Machine-learning estimates, not calculations

WC-type ZrTe(10-11) on cubic YH2(110); surrogate r2SCAN+rVV10; work of separation W_sep: 1.94 J m⁻²
orthorhombic Sn2S3(001) on trigonal CaI2(0001); surrogate r2SCAN+rVV10; work of separation W_sep: 0.17 J m⁻²
monoclinic Pt5Se4(001) on tetragonal V3B2(201); surrogate r2SCAN+rVV10; work of separation W_sep: 2.77 J m⁻²
orthorhombic CaTi2O4(021) on hexagonal Nb2AlC(0001); surrogate r2SCAN+rVV10; work of separation W_sep: 3.62 J m⁻²
Fm-3m ErAs(100) on Im-3m Fe(100); surrogate r2SCAN+rVV10; work of separation W_sep: 2.77 J m⁻²
Im-3m W(100) on R-3m AgInO2(01-12); surrogate r2SCAN+rVV10 (remark: this method failed a lab check: work of separation); work of separation W_sep: 3.17 J m⁻²
fcc Pt(110) on γ′-Cu3Al(100); surrogate r2SCAN+rVV10; work of separation W_sep: 4.23 J m⁻²
cubic ScPt3(100) on cubic SrTl(110); surrogate r2SCAN+rVV10; work of separation W_sep: 2.88 J m⁻²
tetragonal TlInTe2(110) on tetragonal NaMgAs(101); surrogate r2SCAN+rVV10; work of separation W_sep: 0.51 J m⁻²
hexagonal Ru(0001) on cubic Sc3InN(111); surrogate r2SCAN+rVV10; work of separation W_sep: 4.37 J m⁻²
Pnma NiSi(111) on Fm-3m HfB12(110); surrogate r2SCAN+rVV10; work of separation W_sep: 4.02 J m⁻²
L21 Co2FeAl(111) on monoclinic SrAl4O7(100); surrogate r2SCAN+rVV10 (remark: this method failed a lab check: work of separation); work of separation W_sep: 0.74 J m⁻²
orthorhombic FeSe2(101) on tetragonal InGaAs2(001) [zincblende (100)]; surrogate r2SCAN+rVV10; work of separation W_sep: 0.96 J m⁻²
CsCl-type TbZn(100) on scheelite CaWO4(001); surrogate r2SCAN+rVV10 (remark: this method failed a lab check: work of separation); work of separation W_sep: 2.36 J m⁻²
bcc Na(110) on half-Heusler NdPdBi(110); surrogate r2SCAN+rVV10 (remark: this method failed a lab check: work of separation); work of separation W_sep: 1 J m⁻²
tetragonal Pd4S(001) on tetragonal Zr2Si(101); surrogate r2SCAN+rVV10; work of separation W_sep: 4.66 J m⁻²
orthorhombic BaPbO3(001) on rhombohedral CuAlO2(01-12); surrogate r2SCAN+rVV10; work of separation W_sep: 1.6 J m⁻²
B2 YAg(110) on α-V2C(010); surrogate r2SCAN+rVV10; work of separation W_sep: 3.36 J m⁻²
SiO2(110) [I-42d] on hexagonal CdS(11-20); surrogate r2SCAN+rVV10; work of separation W_sep: 0.94 J m⁻²
cubic YMg(110) on hexagonal CrSi2(10-10); surrogate r2SCAN+rVV10 (remark: this method failed a lab check: work of separation); work of separation W_sep: 2.98 J m⁻²
C15 ScNi2(100) on tetragonal Ba2PbO4(001); surrogate r2SCAN+rVV10 (remark: this method failed a lab check: work of separation); work of separation W_sep: 2.57 J m⁻²
antifluorite Ir2P(100) on tetragonal AlGaAs2(001) [zincblende (100)]; surrogate r2SCAN+rVV10 (remark: this method failed a lab check: work of separation); work of separation W_sep: 3.11 J m⁻²
D03 LaMg3(111) on hexagonal Mg(10-10); surrogate r2SCAN+rVV10; work of separation W_sep: 1.67 J m⁻²
cubic ThN(100) on rhombohedral BaGeF6(01-12); surrogate r2SCAN+rVV10 (remark: this method failed a lab check: work of separation); work of separation W_sep: 1.44 J m⁻²
monoclinic Co2Al9(001) on fcc Th(111); surrogate r2SCAN+rVV10; work of separation W_sep: 2.86 J m⁻²
CsCl-type NdCd(100) on hexagonal Sc5Si3(10-10); surrogate r2SCAN+rVV10; work of separation W_sep: 2.32 J m⁻²
hexagonal Nd(0001) on WC-type MoP(10-11); surrogate r2SCAN+rVV10; work of separation W_sep: 3.26 J m⁻²
pyrite-type CuS2(110) on orthorhombic LaYO3(100); surrogate r2SCAN+rVV10 (remark: this method failed a lab check: work of separation); work of separation W_sep: 1.24 J m⁻²
F-43m ScNiBi(110) on P42/mnm MnO2(110); surrogate r2SCAN+rVV10; work of separation W_sep: 2.52 J m⁻²
cubic YB12(110) on hexagonal Ti(0001); surrogate r2SCAN+rVV10; work of separation W_sep: 6.1 J m⁻²
Mo(110) in contact with corundum-structured In2O3(11−20); surrogate r2SCAN+rVV10 (remark: this method failed a lab check: a work of adhesion's change between two substrates); work of separation W_sep: 3.13 J m⁻²
P63/mcm Y5Ge3(0001) on F-43m ZnTe(111)A; surrogate r2SCAN+rVV10 (remark: this method failed a lab check: work of separation); work of separation W_sep: 1.93 J m⁻²